formula  symmetry  method  density [g/cm³]
Li3Ni3NbO7  R3, #146  ML-r2SCAN+U+rVV10  5.19